Machine-learning estimates, not calculations

Crystal  Method  Remark  Result
P-6m2 ZrTe(10-10) on Fm-3m TbAs(100)  surrogate r2SCAN+rVV10  -  separation work 0.47 J/m^2
film of face-centered cubic Rh(110) on ε-GaSe(0001)  surrogate r2SCAN+rVV10  this method failed a lab check: work of separation  separation work 1.23 J/m^2
In(101) deposited on K-terminated KMgF3(001)  surrogate r2SCAN+rVV10  this method failed a lab check: a work of adhesion's change between two substrates  ideal work of separation (W_sep) 0.27 J/m^2
R-3c Zr3O(0001) on Fd-3m YPt2(111)  surrogate r2SCAN+rVV10  -  separation work 4.66 J/m^2
Fm-3m KH(110) on Pnnm FeSe2(101)  surrogate r2SCAN+rVV10  -  separation work 0.38 J/m^2
Ce(111) deposited on TaN-terminated tungsten carbide-structured TaN(10−11)  surrogate r2SCAN+rVV10  this method has passed no lab check, and failed one on pairs that react  ideal work of separation (W_sep) 3.5 J/m^2
Cmce P(010) on P-4m2 AlGaAs2(100) [zincblende (110)]  surrogate r2SCAN+rVV10  -  separation work 0.24 J/m^2
Fm-3m Rh(110) on P4/mmm TaRu(110)  surrogate r2SCAN+rVV10  -  separation work 5.57 J/m^2
film of tetragonal Mn2Au(001) on TaN(11-20) [P-62m]  surrogate r2SCAN+rVV10  -  separation work 2.95 J/m^2
film of β-Ta2N(10-10) on CsCl-type PrMg(110)  surrogate r2SCAN+rVV10  -  separation work 2.74 J/m^2
Fm-3m Ni(100) on Pmmn TaNi3(010)  surrogate r2SCAN+rVV10  -  separation work 4.49 J/m^2
film of cubic PdCu3(100) on TiAl3-type NbGa3(112)  surrogate r2SCAN+rVV10  -  separation work 3.54 J/m^2
film of L12 ThRh3(100) on tetragonal BaTe3(001)  surrogate r2SCAN+rVV10  this method failed a lab check: work of separation  separation work 2.76 J/m^2
film of rhombohedral KNdS2(0001) on trigonal CaMg2Bi2(10-11)  surrogate r2SCAN+rVV10  -  separation work 0.31 J/m^2
P63/mmc TiSe(10-10) on Pm-3m LaZn(110)  surrogate r2SCAN+rVV10  -  separation work 1.48 J/m^2
Fm-3m SrS(100) on I41/amd ThCl4(001)  surrogate r2SCAN+rVV10  -  separation work 0.48 J/m^2
film of hexagonal Sm(0001) on β-DyH2(111)  surrogate r2SCAN+rVV10  -  separation work 1.87 J/m^2
film of B2 HoHg(110) on cubic LaAlO3(110)  surrogate r2SCAN+rVV10  this method failed a lab check: work of separation  separation work 2.12 J/m^2
C2/m Zn2V2O7(021) on P-4m2 InGaSb2(100) [zincblende (110)]  surrogate r2SCAN+rVV10  -  separation work 0.7 J/m^2
film of cubic TiRu(100) on hexagonal InGaO3(0001)  surrogate r2SCAN+rVV10  this method failed a lab check: work of separation  separation work 3.22 J/m^2
film of anti-ThCr2Si2-type La2BiO2(101) on tetragonal Ta2Si(101)  surrogate r2SCAN+rVV10  -  separation work 1.88 J/m^2
film of tetragonal CoSn2(101) on tetragonal Ta5Si3(211)  surrogate r2SCAN+rVV10  -  separation work 2.57 J/m^2
film of bct In(101) on cubic YPt3(111)  surrogate r2SCAN+rVV10  -  separation work 2.49 J/m^2
film of B2 NdCd(100) on tetragonal TiAlN2(110) [rock salt (100)]  surrogate r2SCAN+rVV10  -  separation work 1.57 J/m^2